compound; method; remark; Young's modulus of elasticity [GPa]
glassy SnGeTeSe (atomic ratio Sn:Ge:Te:Se = 32:17:18:33); ML-r2SCAN+rVV10; a learned potential made the glass; 25.9